Estimated by a model fitted to DFT

formula  theory  remark  result
Pm-3m SmRh(111) on I4/mmm NbGa3(101)  surrogate r2SCAN+rVV10  -  interface separation energy 3.4 J/m2
SrCN₂(01-12) covered by NiSi₂(110)  surrogate r2SCAN+rVV10  this method failed a lab check: work of separation  interface separation energy 0.8 J/m2
BaZrN₂(001) covered by Cu₃Al(001)  surrogate r2SCAN+rVV10  this method failed a lab check: work of separation  interface separation energy 1.5 J/m2
TiSi₂(111) [Fddd] covered by CoGe(001)  surrogate r2SCAN+rVV10  -  interface separation energy 3.6 J/m2
Ca₃SnO(110) covered by YGe₃(010)  surrogate r2SCAN+rVV10  this method failed a lab check: work of separation  interface separation energy 1.3 J/m2
Co₂MnSi(211) covered by Pd₃Sn(100)  surrogate r2SCAN+rVV10  -  interface separation energy 3.8 J/m2
Rh(111) on CaMoO4(112) (scheelite structure)  surrogate r2SCAN+rVV10  this method failed a lab check: a work of adhesion's change between two substrates  work of interfacial separation per unit area 0.8 J/m2
hexagonal Co(0001) covered by ScNi₂(111)  surrogate r2SCAN+rVV10  -  interface separation energy 4.4 J/m2
P63/mmc TaS2(0001) on Pbcn W2C(010)  surrogate r2SCAN+rVV10  -  interface separation energy 2.3 J/m2
Cs(100) covered by PtGe₂(110)  surrogate r2SCAN+rVV10  -  interface separation energy 1.1 J/m2
ZnSe(110) covered by LaMg(110)  surrogate r2SCAN+rVV10  this method failed a lab check: work of separation  interface separation energy 1.7 J/m2
CaF₂(110) covered by IrSb₃(110)  surrogate r2SCAN+rVV10  -  interface separation energy 0.5 J/m2
GaSe(0001) [P6₃/mmc] covered by InF₃(10-14)  surrogate r2SCAN+rVV10  -  interface separation energy 0.4 J/m2
LaCrO₃(110) covered by ilmenite-type CaSnO₃(0001)  surrogate r2SCAN+rVV10  -  interface separation energy 1.6 J/m2
LuPd(100) covered by Zr₂Si(001)  surrogate r2SCAN+rVV10  -  interface separation energy 3.6 J/m2
NiSb(0001) covered by Ho(0001)  surrogate r2SCAN+rVV10  -  interface separation energy 3.6 J/m2